## TiRh3 contact to Ga2AsSb (001)
ML-r2SCAN with HSE06 band edges results
remark: this method failed a lab check
electron barrier: 0.19 eV

## MoO(V2O7) (C2/m), interstitial H
ML-r2SCAN+rVV10 with HSE06 band edges results
remark: further charges may be stable
transition level above valence band (+1/0): 2.22 eV

## monolayer GeS/Au (110) interface
ML-r2SCAN+rVV10 with HSE06 band edges results
remark: this method failed a lab check
electron barrier: 1.02 eV

## a-Ta0.63Al0.25Hf0.12O2.19
ML-r2SCAN+rVV10 results
remark: a learned potential made the glass
density: 7.00 g/cm³

## Tl3SnHgI2Br5 (C2/c, monoclinic)
ML-r2SCAN+rVV10 results
formation energy: -0.75 eV per atom

## Dy2O2Te (103) [I4/mmm]/SrAl4O7 (110) [C2/c] stack
ML-r2SCAN+rVV10 with HSE06 band edges results
remark: 4f levels left out
valence offset (film less substrate): 3.08 eV

## amorphous Si53Al35La12 oxide
an ML model of a learned potential results
density: 2.94 g/cm³

## Fr2RbNiF6 (I4/mmm, tetragonal)
ML-HSE06 results
predicted band gap: 3.04 eV